Estimates, from a fitted model

For each compound: ML-estimated average volume per atom [Å³ per atom]; ML-estimated bulk modulus [gigapascals]
Br7Mn2Rb3 = 33 16.7
Fe0.41Cr0.59N = 9.2 208
AuGe1.98P0.02As3 = 22 79
B12CeCs3Ga3IO12 = 17.2 40.1
KZrH5 (I41/a) = 12.1 29.3
Ag4F3H5O3PdS = 12.5 38.7
RbSbSe3Sr = 33 21.4
Li6CoN4O6 = 9.7 47.9
FGa2Li6O6Rb = 11.3 67
Er4Br5 = 29 30.9
As3Mg4Na (R-3m, no. 166) = 23 41.4
BDyO = 12.4 162
CdGa2In2La2O10 = 13.5 140
AgClHO7P2Zn = 12.6 54
GaNdPd = 21 87
Al4BaO7 = 13.3 110
H4K2MnO4P = 13.1 30.9
Ca0.98Fe4Sb7.248Pd4.832 = 18.9 108
Al3Si = 16.9 79
F9InO3Te3 = 15.3 25.1
CsCa0.99Tm0.01Br3 = 37 17.4
TiMn3H6Si6N9F7 = 12.2 56
F6GaH4NNi (Pnc2, no. 30) = 9.4 47.5
CrO4 = 15.0 13.6
Gd6Li0.05Ni3.95Al43 = 17.9 85
HoGePt = 18.9 137
Bi3ClTe4 = 33 34.1
H7WC3Cl6O2F = 15.2 10.4
IO4Sb2Tm = 17.6 70
K4Li2O2S = 20 30.5
CeAgP3 = 20 76
ClLaO6Se2Zn = 16.0 51